Machine-learning estimates, not calculations

Within ML-r²SCAN, Pd migration by the interstitial mechanism in ZrO2 (P42/nmc) (tetragonal, charge +2) is found to have a migration barrier of 2.28 eV. La on Cd's site next to a vacancy of Cd in zinc-blende CdTe (F-43m) was studied in estimated HSE, where its binding energy (positive if they attract) (La_Cd(+1) + v_Cd(0) → La_Cd–v_Cd(+1)) equals 0.38 eV. The Fe_Al-N_i complex in α-Al2O3 was studied in ML-predicted HSE (remark: shallow levels aren't counted), where its transition level above valence band (-2/-3) equals 8.01 eV. The Ba_Ti-Ga_O complex in anatase TiO2 was studied in ML-HSE (remark: shallow levels aren't counted), where its transition level above valence band (-2/-3) equals 3.38 eV. Within ML-predicted HSE, the B_In-Si_O complex in bixbyite In2O3 (Ia-3) is found to have a binding energy (positive if they attract) (B_In(0) + Si_O(+4) → B_In–Si_O(+4)) of 2.52 eV. Within estimated HSE, the F_O-Ni_i complex in monoclinic HfO2 (remark: shallow levels aren't counted) is found to have a transition level above valence band (+2/+1) of 2.94 eV. The Mo_Ga-V_Ga complex in wurtzite GaN was studied in ML-estimated HSE, where its binding energy (positive if they attract) (Mo_Ga(+1) + v_Ga(-3) → Mo_Ga–v_Ga(-2)) equals 1.98 eV. Within ML-r²SCAN, diffusion of interstitial Nb in 3C-SiC (q=+1) is found to have a migration barrier of 1.79 eV. The C_Sn-Fe_Sn complex in alpha-SnO was studied in surrogate HSE (remark: shallow levels aren't counted), where its transition level above valence band (+1/0) equals 0.42 eV. The Nb_Si-Fe_i complex in β-Si3N4 was studied in surrogate HSE, where its binding energy (positive if they attract) (Fermi level at the valence band's top) equals -0.9 eV. The As_N-Mn_i complex in wurtzite AlN was studied in ML-predicted HSE (remark: shallow levels aren't counted), where its transition level above valence band (0/-1) equals 5.43 eV. Within ML-estimated r²SCAN, diffusion of interstitial Pt in zinc-blende GaP (q=+2) is found to have a migration barrier of 0.89 eV.